Task: estimate the ML-DFT (r2SCAN) result for Li3LuAs2 (P-3m1).
Answer: r2SCAN electronic dielectric constant 10.6

Task: estimate the ML-DFT (r2SCAN) result for the (31-1) surface plane of SrCu3O4 (C2/m).
Answer: IP 4.50 eV

Q: What does ML-DFT (r2SCAN) give for Ga in the Rh matrix (T = 600 K)?
A: The intergranular segregation free energy is -0.33 eV.

Q: What does ML-DFT (r2SCAN) give for the (010) surface plane of SrRh2(P2O7)2 (P-1) (from the bulk band edges)?
A: The IP is 5.55 eV.

Q: What does ML-DFT (r2SCAN) give for Y2ScHfAs4 (P2/m)?
A: The estimated energy gap is 0.00 eV.

Q: What does ML-DFT (r2SCAN) give for a-Co82C8B5P5 (remark: a learned potential made the glass)?
A: The per-atom formation energy is 0.12 eV per atom.

Q: What does ML-DFT (r2SCAN) give for Sr2PH (R-3m)?
A: The electronic dielectric constant is 5.82.

Task: estimate the ML-GW (G₀W₀@r2SCAN) result for PoGeO4 (I41/a).
Answer: estimated energy gap 4.34 eV